A fitted model's guesses for materials that may not exist (not first-principles results):

formula, space group, system, theory, remark, result
Ru with Br in solid solution (900 K), -, -, ML-DFT-r2SCAN, -, free energy of segregation to grain boundaries -1.53 eV
tetragonal LaZnB, #109, -, ML-DFT-r2SCAN, -, formation energy -0.28 eV per atom
monoclinic K2SbLaS4, #10, -, ML-DFT-HSE06, -, predicted band gap 2.10 eV
trigonal Li2NiTeO6, #163, -, ML-r2SCAN+rVV10, -, predicted band gap 1.90 eV
Zr2TaNbGe2, Immm, -, ML-DFT-r2SCAN, -, shear modulus 73 GPa
melt-quenched amorphous 54HfO2·24.8Ta2O5·21.2La2O3, -, -, ML-r2SCAN+rVV10, a learned potential made the glass, Young's modulus 105 GPa
PtGe2(010) on Ca4P2O(001), -, -, ML-r2SCAN+rVV10 with HSE06 band edges, this method failed a lab check, electron barrier 0.68 eV
V(100) on In2Si2O7(110), -, -, ML-r2SCAN+rVV10 with HSE06 band edges, this method failed a lab check, electron barrier 0.34 eV
tetragonal Mo6TiFe, #115, "neutral molybdenum vacancy, μ_Mo at the Mo-rich limit", ML-DFT-r2SCAN, -, formation energy 2.85 eV
"a-ZrO2 with an Au3Ag metal gate, with 7 O/nm² at the interface", -, -, ML-DFT-r2SCAN, a learned potential made the glass; this method failed a lab check, effective work function 6.15 eV
LaGaO3/SrSnO3 heterojunction on a (001) BiScO3 substrate, -, -, an ML model of a dielectric-dependent hybrid + spin-orbit coupling, this method failed a lab check, electron barrier from the first layer into the second -1.72 eV
monoclinic CH4FMgNa3O7As2, #11, -, ML-r2SCAN+rVV10, -, mean electron effective mass 0.63 electron masses
tetragonal ordered CuGa0.5Al0.5Te2, #82, europium substituting for gallium, ML-DD-RSH-CAM, further charges may be stable, transition level above valence band (0/-1) 0.48 eV
triclinic Cs3CaSnGeBr9, #2, -, ML-r2SCAN+rVV10, -, mean electron effective mass 0.53 electron masses
monoclinic silver(I) selenide (31-2), #14, -, ML-RPBE, -, ionization potential 5.34 eV
monoclinic C4H12AlLi, #14, -, ML-r2SCAN+rVV10, -, mean electron effective mass 0.76 electron masses
orthorhombic YbNiCu2 (131), #63, -, ML-DFT-r2SCAN, -, work function 3.64 eV
In0.125Ga0.875As0.6875P0.3125/In0.125Al0.875As heterojunction on a (001) AlAs substrate, -, -, ML-HSE06 + spin-orbit coupling, this method failed a lab check, hole barrier from the first layer into the second 0.35 eV
amorphous La55Si37Al8 oxide, -, -, ML-DFT-HSE06, a learned potential made the glass, predicted gap with tail states 5.57 eV
rhombohedral Pa3UO8, #166, -, ML-DFT-r2SCAN, -, plasma frequency 0.96 eV
VNi2Ga/AlN(0001), -, -, ML-r2SCAN with HSE06 band edges, this method failed a lab check, electron barrier 2.40 eV
monolayer h-BN on IrO2(110), -, -, ML-r2SCAN+rVV10, -, unrelaxed work of separation 0.70 J/m²
melt-quenched amorphous Si21N35O44 (1.864 g/cm3), -, -, ML-r2SCAN+rVV10, a learned potential made the glass, formation energy -1.55 eV/atom
Ba2Pd3GeO12, Cm, -, ML-DFT-HSE06, -, predicted band gap 0.17 eV